Machine-learning estimates, not calculations

W<sub>2</sub>C(111) with a V<sub>3</sub>Sb(100) overlayer
functional: ML-estimated r2SCAN+rVV10
work of separation W<sub>sep</sub>: 4.66 J m⁻²

CaH<sub>2</sub>(100) with a ScSi(001) overlayer
functional: ML-estimated r2SCAN+rVV10
remark: this method failed a lab check: work of separation
work of separation W<sub>sep</sub>: 1.2 J m⁻²

Ta<sub>3</sub>N<sub>5</sub>(001) with an YTaO<sub>4</sub>(010) overlayer
functional: ML-estimated r2SCAN+rVV10
work of separation W<sub>sep</sub>: 1.34 J m⁻²

SrSnO<sub>3</sub>(101) with a Ni(100) overlayer
functional: ML-estimated r2SCAN+rVV10
remark: this method failed a lab check: work of separation
work of separation W<sub>sep</sub>: 2.35 J m⁻²

B<sub>13</sub>C<sub>2</sub>(0001) with a SiTe<sub>2</sub>(0001) overlayer
functional: ML-estimated r2SCAN+rVV10
work of separation W<sub>sep</sub>: 1.55 J m⁻²

CdGeAs<sub>2</sub>(110) with a Cu<sub>3</sub>Sn(001) overlayer
functional: ML-estimated r2SCAN+rVV10
remark: this method failed a lab check: work of separation
work of separation W<sub>sep</sub>: 1.26 J m⁻²

tetragonal ZrO<sub>2</sub>(100) with a NbSe<sub>3</sub>(10-1) overlayer
functional: ML-estimated r2SCAN+rVV10
remark: this method failed a lab check: work of separation
work of separation W<sub>sep</sub>: 0.4 J m⁻²

R3m NiS(11-20) on Fm-3m NbC(100)
functional: ML-estimated r2SCAN+rVV10
work of separation W<sub>sep</sub>: 1.99 J m⁻²

LaNi<sub>2</sub>(111) with an Ir(100) overlayer
functional: ML-estimated r2SCAN+rVV10
work of separation W<sub>sep</sub>: 4.11 J m⁻²

P-3m1 MgI2(0001) on F-43m AlSb(111)A
functional: ML-estimated r2SCAN+rVV10
work of separation W<sub>sep</sub>: 0.24 J m⁻²

Ag(001) on ZrN(110) (rock salt structure)
functional: ML-estimated r2SCAN+rVV10
remark: this method has passed no lab check, and failed one on pairs that react
work of separation W<sub>sep</sub>: 2.11 J m⁻²

Li<sub>2</sub>Te(111) with an AgCuS(001) overlayer
functional: ML-estimated r2SCAN+rVV10
work of separation W<sub>sep</sub>: 0.58 J m⁻²